Formula & Symmetry & Method & Electronic density of states at the Fermi level N(E_F) [per eV per atom] \\
\hline
Nb2Pd9Al & P4/mmm & ML-r²SCAN & 0.63 \\
silver bismuth oxide Ag5Bi2O6 & P-31m, trigonal & ML-r²SCAN & 0.255 \\